Surrogate-model predictions

cubic LaRu2(111)/cubic ScAs(100) stack by estimated r2SCAN+rVV10 → work of separation 1.66 J m⁻²